formula  theory  remark  ΔEv (first layer relative to the second layer) [eV]
Si0.09375Ge0.90625/Si0.25Ge0.6875Sn0.0625 interface, (001) orientation, at the in-plane lattice constant of Si0.5Ge0.5  ML-HSE06+SOC  this method failed a lab check  0.0